tungsten-molybdenum amorphous alloy (54 at.% W and 46 at.% Mo) by ML-r2SCAN (remark: a learned potential made the glass; the modulus is about 15% above a fully relaxed glass's) => Young's modulus 203 GPa
amorphous cobalt-boron-hydrogen (11 at.% Co, 63 at.% B and 26 at.% H, 2.216 g/cm3) by ML-r2SCAN+rVV10 (remark: a learned potential made the glass) => Young's modulus 247 GPa
a-(Ti0.39Hf0.33Si0.28)O2 by ML-r2SCAN+rVV10 (remark: a learned potential made the glass) => Young's modulus 105 GPa
amorphous Co93Zr7 oxide by ML-r2SCAN+rVV10 (remark: a learned potential made the glass) => Young's modulus 114 GPa
amorphous Nb-doped SnO2 (10 cation % Nb) by ML-r2SCAN+rVV10 (remark: a learned potential made the glass) => Young's modulus 123 GPa
amorphous Zr82Au18 oxide by ML-r2SCAN+rVV10 (remark: a learned potential made the glass) => Young's modulus 124 GPa
a-ITO (In:Sn = 77:23) by ML-r2SCAN+rVV10 (remark: a learned potential made the glass) => Young's modulus 112 GPa
a-Al-W-Si-O (cation ratio Al:W:Si = 45:44:11) by ML-r2SCAN+rVV10 (remark: a learned potential made the glass) => Young's modulus 57 GPa
amorphous Ba-doped SiO2 (13 cation % Ba) by ML-r2SCAN+rVV10 (remark: a learned potential made the glass) => Young's modulus 59 GPa
amorphous Co73B20Ta7 by ML-r2SCAN (remark: a learned potential made the glass; the modulus is about 15% above a fully relaxed glass's) => Young's modulus 187 GPa
a-Si24.3B15.5O36.7N23.5 by ML-r2SCAN+rVV10 (remark: a learned potential made the glass) => Young's modulus 99 GPa
amorphous Al38Zn28La19Mg15 oxide by ML-r2SCAN+rVV10 (remark: a learned potential made the glass) => Young's modulus 101 GPa
amorphous tantalum-germanium-phosphorus (14 at.% Ta, 74 at.% Ge and 12 at.% P) by ML-r2SCAN (remark: a learned potential made the glass; the modulus is about 15% above a fully relaxed glass's) => Young's modulus 86 GPa
amorphous Si86B8Sr6 oxynitride with 23% N by ML-r2SCAN+rVV10 (remark: a learned potential made the glass) => Young's modulus 89 GPa
a-(Hf0.81Ti0.19)O2 by ML-r2SCAN+rVV10 (remark: a learned potential made the glass) => Young's modulus 147 GPa
amorphous Ti87N13 at 1.651 g/cm³ by ML-r2SCAN+rVV10 (remark: a learned potential made the glass) => Young's modulus 99 GPa
amorphous Zn36Bi28Ge21Nb15 oxide by ML-r2SCAN+rVV10 (remark: a learned potential made the glass) => Young's modulus 65 GPa
amorphous magnesium-tellurium (8 at.% Mg and 92 at.% Te) by ML-r2SCAN+rVV10 (remark: a learned potential made the glass) => Young's modulus 20.5 GPa
amorphous Ge31As28Sb4Y37 by ML-r2SCAN+rVV10 (remark: a learned potential made the glass) => Young's modulus 63 GPa
amorphous Zr40Bi34W26 oxide by ML-r2SCAN+rVV10 (remark: a learned potential made the glass) => Young's modulus 65 GPa
a-Si24.7Al10.8P4.4O27N33.1 by ML-r2SCAN+rVV10 (remark: a learned potential made the glass) => Young's modulus 177 GPa
a-Ti-Hf-Nb-O (cation ratio Ti:Hf:Nb = 68:17:15) by ML-r2SCAN+rVV10 (remark: a learned potential made the glass) => Young's modulus 121 GPa
amorphous Al57Ge27Zn16 oxide by ML-r2SCAN+rVV10 (remark: a learned potential made the glass) => Young's modulus 120 GPa
a-B-Al-P-Li-O (cation ratio B:Al:P:Li = 58:19:12:11) by ML-r2SCAN+rVV10 (remark: a learned potential made the glass) => Young's modulus 46.5 GPa
a-MoSi9 (2.293 g/cm3) by ML-r2SCAN+rVV10 (remark: a learned potential made the glass) => Young's modulus 120 GPa
a-Zn-Hf-O (cation ratio Zn:Hf = 60:40) by ML-r2SCAN+rVV10 (remark: a learned potential made the glass) => Young's modulus 112 GPa
a-(Ti0.6Hf0.22Si0.18)O2 by ML-r2SCAN+rVV10 (remark: a learned potential made the glass) => Young's modulus 114 GPa
amorphous Ge12Sb6Te69S13 by ML-r2SCAN+rVV10 (remark: a learned potential made the glass) => Young's modulus 19.3 GPa
amorphous Sb15Zr10S2Se73 by ML-r2SCAN+rVV10 (remark: a learned potential made the glass) => Young's modulus 19.9 GPa
a-Si30Ti10O19.8N40.2 by ML-r2SCAN+rVV10 (remark: a learned potential made the glass) => Young's modulus 174 GPa
amorphous arsenic-tellurium-selenium (8 at.% As, 44 at.% Te and 48 at.% Se) by ML-r2SCAN+rVV10 (remark: a learned potential made the glass) => Young's modulus 16.4 GPa
a-Sc-In-Hf-Ti-O (cation ratio Sc:In:Hf:Ti = 30:27:22:21) by ML-r2SCAN+rVV10 (remark: a learned potential made the glass) => Young's modulus 128 GPa